These calculated values have been blurred a little, so none is exact.

Result for a pair made of a Se dopant on a S site and a Ta dopant on a Mo site in molybdenite (molybdenum disulphide) (No. 194), approximate DFT-r2SCAN level, lowest energy found relative to the nearest pair (charge -1, 4.61 Å apart): -0.2 eV.
Modelling a pair made of a Cl dopant on a C site and a vacant Si site in 4H-silicon carbide with approximate DFT-HSE06, one finds that the transition level above valence band (+2/+1) is 0.81 eV.
If you need the binding energy (positive if they attract) (Fe_Ga(0) + Zn_Ga(0) → Fe_Ga–Zn_Ga(0)) for a pair made of a Fe dopant on a Ga site and a Zn dopant on a Ga site in monoclinic gallium(III) oxide, approximate DFT-HSE06 gives 0.47 eV.
Estimated conduction offset (film less substrate) for the rhombohedral Ga2O3(01-12)/X1-La2SiO5(100) interface (approximate r2SCAN+rVV10 with HSE06 band edges): -1.04 eV.
In the case of Ga on Hf's site next to W on Hf's site in HfZrO4 (Pc, an ordered alloy) (remark: a level of Ga_Hf–W_Hf may be missing), the binding energy (positive if they attract) (between neutral defects) from approximate DFT-HSE06 is 2.66 eV.
In the case of a pair made of a Sr dopant on a Hf site and an interstitial H atom in HZO (No. 7, atomically ordered alloy), the binding energy (positive if they attract) (Sr_Hf(-2) + H_i(-1) → Sr_Hf–H_i(-3)) from approximate DFT-HSE06 is 0.15 eV.
The approximate DFT-r2SCAN result for the migration barrier (along [0 0 1]) of Zn diffusing interstitially in silica (No. 154, α-quartz, charge state +2) is about 0.32 eV.
Here the segregation energy from the bulk for the antimony impurity occupying germanium site 3 in plane 4, surrounded by 2 Ge and 2 Si, at an amorphous Ti0.50(Si,Ge)0.50 contact on Si0.5Ge0.5 (sample 22) is given by approximate r2SCAN (VASP, relaxed) as about -0.69 eV.
For diffusion of Zr-site In via Zr vacancies in zirconium dioxide (No. 14, monoclinic, charge state -5) (remark: The guest and the vacancy have formal charges of one sign, so they may repel, and be kept together only by the definition), the migration barrier (along [0 0 1]) expected from approximate DFT-r2SCAN is about 2.2 eV.
In approximate DFT-HSE06, the metastable transition level below conduction band (-1/-2) associated with a pair made of a Ge dopant on an Y site and a vacant Y site in bixbyite yttria is about 3.8 eV.
The approximate DFT-HSE06 number for the segregation energy (from the interior of In0.5Ga0.5As) of interfacial Ge occupying Ga or In lattice sites in the In0.5Ga0.5As/InP(001) heterostructure (2D concentration of 1.43×10¹⁴ atoms per cm²) is about 0.03 eV.
Here the migration barrier (in all three dimensions) for diffusion of Rh-site Ag via Rh vacancies in rhodium metal (No. 225, fcc) is given by approximate DFT-r2SCAN as about 2.01 eV.
What does approximate DFT-r2SCAN give for the transition level above valence band (0/-1) of C on O's site next to interstitial Li in α-quartz SiO2 (P3221)? about 3.97 eV.
With approximate DFT-HSE06, the transition level above valence band (-1/-2) for a pair made of a W dopant on a Mo site and a vacant Mo site in 2H-molybdenum disulphide is about 0.58 eV.
At the approximate r2SCAN+rVV10 with HSE06 band edges level, the electron barrier from the lower sheet into the upper for PtO2 on GeBi2Te4 is about 0.67 eV.
[approximate DFT-HSE06] The migration barrier (in all three dimensions) for Ni diffusing interstitially in zinc selenide (No. 216, zinc-blende, charge state 0) is about 0.6 eV.
